Neural-network predictions for possibly hypothetical materials.

Calculations on orthorhombic ordered Rb1.75Na0.25SiAs0.25P1.75 [No. 72] with ML-HSE06 hybrid DFT yield an estimated band gap of 1.99 eV.
With ML-HSE06 hybrid DFT, we obtain for monoclinic NiPF [No. 10] an estimated band gap of 0.00 eV.
With ML-HSE06 hybrid DFT, we obtain for Sc(BF4)3 [P63/m] an estimated band gap of 8.34 eV.
Calculations on orthorhombic Bi2HfS5 [No. 62] with ML-HSE06 hybrid DFT yield an estimated band gap of 1.73 eV.